Surrogate-model predictions

ML-r²SCAN+rVV10 predicts that P42/n Zr3Si(100) on P63/mmc Ti2AlC(0001) has a separation work of 3.49 J/m2. ML-r²SCAN+rVV10 gives orthorhombic WTe<sub>2</sub>(001) deposited on trigonal IrGe<sub>4</sub>(0001) a separation work of 0.81 J/m2. ML-r²SCAN+rVV10 gives cubic LaMg<sub>3</sub>(100) deposited on trigonal La<sub>2</sub>O<sub>3</sub>(01-11) (remark: this method failed a lab check: work of separation) a separation work of 1.06 J/m2. ML-r²SCAN+rVV10 predicts that hexagonal Mg(0001) deposited on rhombohedral PtTe(0001) has a separation work of 0.9 J/m2. ML-r²SCAN+rVV10 predicts that tetragonal TiAlN<sub>2</sub>(001) [rock salt (100)] deposited on cubic InP(110) (remark: this method failed a lab check: work of separation) has a separation work of 1.29 J/m2. ML-r²SCAN+rVV10 gives rhombohedral Ga<sub>2</sub>O<sub>3</sub>(01-12) deposited on orthorhombic TlF(100) a separation work of 0.52 J/m2. ML-r²SCAN+rVV10 predicts that tetragonal Hf<sub>2</sub>Si(101) deposited on monoclinic YTaO<sub>4</sub>(010) (remark: this method failed a lab check: work of separation) has a separation work of 1.55 J/m2. ML-r²SCAN+rVV10 predicts that orthorhombic Cr<sub>3</sub>C(011) deposited on cubic Th(111) has a separation work of 3.79 J/m2. ML-r²SCAN+rVV10 gives rhombohedral Mo<sub>3</sub>Te<sub>4</sub>(01-12) deposited on cubic NiAl(110) a separation work of 0.9 J/m2. ML-r²SCAN+rVV10 gives hexagonal AuSn(0001) deposited on cubic ZnS(111)A (remark: this method failed a lab check: work of separation) a separation work of 1.22 J/m2. ML-r²SCAN+rVV10 gives cubic AlP(111)B deposited on rhombohedral RbHoS<sub>2</sub>(0001) a separation work of 0.26 J/m2. ML-r²SCAN+rVV10 gives R-3m RbDyO2(10-14) on Pnnm RuAs2(001) a separation work of 0.87 J/m2. ML-r²SCAN+rVV10 gives Cmcm ZrSi(010) on Fm-3m DyH2(111) a separation work of 1.77 J/m2. ML-r²SCAN+rVV10 predicts that tetragonal Mo<sub>5</sub>Si<sub>3</sub>(110) deposited on cubic Ir(111) has a separation work of 5.3 J/m2. ML-r²SCAN+rVV10 gives cubic ZrMo<sub>2</sub>(100) deposited on tetragonal SnO(001) (remark: this method failed a lab check: work of separation) a separation work of 1.62 J/m2. ML-r²SCAN+rVV10 gives cubic PdGa(111) deposited on rhombohedral ZrCl<sub>2</sub>(0001) (remark: this method failed a lab check: work of separation) a separation work of 0.39 J/m2.